Task: estimate the ML-r2SCAN+rVV10 with HSE06 band edges result for Pm-3m SrHg(110) on I4/mmm Ba4Sb2O(001) (remark: this method failed a lab check).
Answer: electron barrier height 0.03 eV

Task: estimate the ML-r2SCAN+rVV10 with HSE06 band edges result for the MoSi$_{2}$(001)/BaO(100) interface (remark: this method failed a lab check).
Answer: electron barrier height 0.95 eV

Task: estimate the ML-r2SCAN+rVV10 with HSE06 band edges result for Fm-3m Cu(111) on Fm-3m SrO(100) (remark: this method failed a lab check).
Answer: electron barrier height 2.27 eV

Task: estimate the ML-r2SCAN+rVV10 with HSE06 band edges result for P6/mmm NbB2(10-11) on I41/amd TbPO4(100) (remark: this method failed a lab check; 4f levels left out).
Answer: electron barrier height 3.30 eV

Task: estimate the ML-r2SCAN+rVV10 with HSE06 band edges result for the AuSn(0001)/MgB$_{4}$(100) interface (remark: this method failed a lab check).
Answer: electron barrier height 1.12 eV

Q: What does ML-r2SCAN+rVV10 with HSE06 band edges give for the MnGa(110)/AlAs(111)A interface, fit 2 (remark: this method failed a lab check)?
A: The electron barrier height is 0.95 eV.

Q: What does ML-r2SCAN+rVV10 with HSE06 band edges give for the ZrIr$_{3}$(110)/orthorhombic BaTiO$_{3}$(100) interface (remark: this method failed a lab check)?
A: The electron barrier height is 0.46 eV.

Q: What does ML-r2SCAN+rVV10 with HSE06 band edges give for the Zr$_{2}$InN(0001)/TiPtSn(110) interface (remark: this method failed a lab check)?
A: The electron barrier height is 0.65 eV.